Surrogate-model predictions

Crystal	Case	Theory	Remark	Transition level above valence band (+1/-2) [eV]
baddeleyite-type HfO2	vacancy–N defect pair (VHf–NO)	estimated HSE06	shallow levels aren't counted	2.68